Surrogate-model predictions

## tetragonal ZrO₂, W diffusing interstitially, q=+1
estimated r2SCAN results
migration barrier: 1.95 eV

## rhombohedral AlLaO₃, Fe diffusing interstitially, q=+2
ML-predicted r2SCAN results
migration barrier: 2.16 eV

## rhombohedral YOF, Ca diffusing interstitially, q=+2
ML-estimated r2SCAN results
migration barrier: 1.75 eV

## GaP, diffusion of Ga-site La via Ga vacancies, q=-3
ML-r2SCAN results
migration barrier: 2.46 eV

## zincblende BN, Br diffusing interstitially, q=-1
ML-r2SCAN results
migration barrier: 1.66 eV

## ZnSe, Ru diffusing interstitially, q=0
surrogate HSE06 results
migration barrier: 0.97 eV

## AlAs, Co diffusing interstitially, q=-1
ML-HSE06 results
migration barrier: 0.65 eV

## diamond-cubic C, Te diffusing interstitially, q=0
ML-predicted r2SCAN results
migration barrier: 6.01 eV

## bixbyite In₂O₃, Bi diffusing interstitially, q=+3
ML-estimated HSE06 results
migration barrier: 1.59 eV

## Au, diffusion of Au-site Cu via Au vacancies
ML-estimated r2SCAN results
migration barrier: 0.45 eV

## rutile GeO₂, diffusion of Ge-site Be via Ge vacancies, q=-6
ML-r2SCAN results
migration barrier: 2.21 eV

## 3C-SiC, O diffusing interstitially, q=-2
estimated r2SCAN results
migration barrier: 2.89 eV